Estimated by a model fitted to DFT

Calculations on R-3m NaLuS2(10-14) on Fm-3m LiF(100) with ML-estimated r2SCAN+rVV10 yield an interface separation energy of 0.5 J m⁻².
Calculations on P-3m1 SrMg2Sb2(0001) on P63mc CdS(10-10) with ML-estimated r2SCAN+rVV10 yield an interface separation energy of 0.8 J m⁻².
Calculations on P6/mmm TaB2(10-12) on F-43m HfPdSn(100) with ML-estimated r2SCAN+rVV10 (remark: this method failed a lab check: work of separation) yield an interface separation energy of 3.6 J m⁻².
Calculations on orthorhombic NiSi(011) covered by tetragonal NbTe4(100) with ML-estimated r2SCAN+rVV10 yield an interface separation energy of 0.9 J m⁻².
With ML-estimated r2SCAN+rVV10, we obtain for cubic NaCl(110) covered by tetragonal W5Si3(110) (remark: this method failed a lab check: work of separation) an interface separation energy of 0.7 J m⁻².
With ML-estimated r2SCAN+rVV10, we obtain for orthorhombic NiSi(011) covered by orthorhombic ZrPtGe(001) an interface separation energy of 2.8 J m⁻².
Calculations on tetragonal Hf2Si(101) covered by tetragonal Mo2N(001) with ML-estimated r2SCAN+rVV10 yield an interface separation energy of 3.5 J m⁻².
With ML-estimated r2SCAN+rVV10, we obtain for trigonal MgBr2(0001) covered by trigonal Sm2O2S(0001) an interface separation energy of 0.4 J m⁻².
With ML-estimated r2SCAN+rVV10, we obtain for rhombohedral KNO3(11-20) covered by tetragonal HfH2(101) (remark: this method failed a lab check: work of separation) an interface separation energy of 0.8 J m⁻².
With ML-estimated r2SCAN+rVV10, we obtain for trigonal Ta2C(01-11) covered by tetragonal MoB(001) an interface separation energy of 4.4 J m⁻².
Calculations on tetragonal HfO2(100) covered by cubic Pd(111) with ML-estimated r2SCAN+rVV10 (remark: this method failed a lab check: work of separation) yield an interface separation energy of 1.5 J m⁻².
Calculations on Fm-3m Pd(110) on P63mc BeO(10-10) with ML-estimated r2SCAN+rVV10 (remark: this method failed a lab check: work of separation) yield an interface separation energy of 1.1 J m⁻².